# Surrogate-model predictions for materials that may not exist (not calculations)

When a ScNbMoO7(010) slab (space group #8) (from the bulk band edges) is calculated with ML-HSE06, the E_vac − E_VBM is 8.62 eV.

We ran ML-HSE06 on the (110) surface of PH4F (space group F-43m) (from the bulk band edges) and found that its E_vac − E_VBM is 8.09 eV.